Estimated by a model fitted to DFT

## rhombohedral LaAlO3 (space group R-3c), complex of one H atom in an interstitial position and one Ge atom in place of a host La atom at nearest-neighbour separation
ML-predicted HSE06 results
remark: shallow levels aren't counted
+2/0 ionization level above the VBM: 3.27 eV

## 4H-SiC, Au_C-Mg_Si complex
ML-HSE06 results
complex binding energy for total charge 0: 2.42 eV

## 2H-MoS2 (space group P63/mmc), first-neighbour pair formed by Nb substituting for Mo and the Zn-on-Mo substitution
estimated HSE06 results
remark: shallow levels aren't counted
E(0/-1) − E_VBM: 0.13 eV

## MgO, +2 state of mobile interstitial Cu, rock-salt
estimated r2SCAN results
migration barrier: 0.68 eV

## tungstenite (WS2) (space group P63/mmc), Nb at a site normally held by W as a nearest neighbour of K occupying one W site
estimated HSE06 results
remark: shallow levels aren't counted
transition level for 0/-1 relative to the VBM: 0.49 eV

## α-quartz SiO2, interstitial Cu next to interstitial Na
ML-HSE06 results
binding energy (positive if they attract) (Cu_i(-1) + Na_i(+1) → Cu_i–Na_i(0)): 1.8 eV

## bixbyite In2O3 (space group Ia-3), nearest-neighbour pair of Ba occupying one In site and Ga substituting for In
ML-HSE06 results
remark: shallow levels aren't counted
thermodynamic charge transition level (0/-1) from the valence band: 1.08 eV

## corundum (Al2O3), As on Al's site next to Zn on Al's site
ML-predicted HSE06 results
fixed-charge binding energy for As_Al(0) + Zn_Al(-1) → As_Al–Zn_Al(-1): 0.07 eV

## ferroelectric orthorhombic HfO2, Ca_Hf substitutional defect and an extra Cr atom between lattice sites side by side
surrogate HSE06 results
remark: shallow levels aren't counted
+2/+1 thermodynamic level below the CBM: 4.35 eV

## Si2N2O (space group Cmc21), Ge interstitial in charge state -2, orthorhombic
ML-estimated r2SCAN results
hopping barrier for long-range diffusion: 1.04 eV

## SiGe, ordered as zinc blende (the real alloy is random), interstitial Li atom with one F atom in an interstitial position as its nearest neighbour
ML-predicted HSE06 results
binding energy (positive if they attract) (Fermi level at the conduction band's bottom): 0.59 eV

## monoclinic ZrO2, W_Zr-F_i pair
ML-estimated HSE06 results
binding energy of the neutral pair: 2.6 eV